(10-1)-oriented monoclinic BaLa$_5$Bi$_6$ surface (C2/m, monoclinic) | ML-r²SCAN+rVV10 | work function Φ: 4.20 eV